## SnO(001)/KLaTe₂(011̄2) heterostructure
ML-r2SCAN+rVV10 with HSE06 band edges results
valence offset (film less substrate): 0.90 eV

## Na₂HgO₂(001)/La₂O₂Se(0001) heterostructure
ML-r2SCAN+rVV10 with HSE06 band edges results
valence offset (film less substrate): -1.07 eV

## NaI(100)/MgIn₂S₄(100) heterostructure
ML-r2SCAN+rVV10 with HSE06 band edges results
valence offset (film less substrate): 0.83 eV

## hexagonal CdSe(101̄0)/MgSe₂(100) heterostructure
ML-r2SCAN+rVV10 with HSE06 band edges results
valence offset (film less substrate): -0.06 eV

## cubic ZnS(110)/GaAs(111)A heterostructure, coincidence cell 3
ML-r2SCAN+rVV10 with HSE06 band edges results
valence offset (film less substrate): -1.45 eV

## SrAgP(101̄2)/AlInN₂(010) [wurtzite (10-10)] heterostructure
ML-r2SCAN+rVV10 with HSE06 band edges results
valence offset (film less substrate): 1.90 eV

## TbNiSb(110)/HfGeTe₄(010) heterostructure
ML-r2SCAN+rVV10 with HSE06 band edges results
remark: 4f levels left out
valence offset (film less substrate): 0.17 eV

## AlSb(110)/As₂Se₃(010) heterostructure
ML-r2SCAN+rVV10 with HSE06 band edges results
valence offset (film less substrate): 0.75 eV

## LaTaO₄(001)/polar orthorhombic ZrO₂(100) heterostructure
ML-r2SCAN+rVV10 with HSE06 band edges results
valence offset (film less substrate): 0.47 eV

## Sc₂O₃(100)/CuGaS₂(101) heterostructure
ML-r2SCAN+rVV10 with HSE06 band edges results
valence offset (film less substrate): -2.38 eV

## Fm-3m LiI(100) on P21/c Ba3P14(10-1)
ML-r2SCAN+rVV10 with HSE06 band edges results
valence offset (film less substrate): -0.59 eV

## orthorhombic CaSnO₃(010)/CaMoO₄(112) heterostructure
ML-r2SCAN+rVV10 with HSE06 band edges results
valence offset (film less substrate): 0.93 eV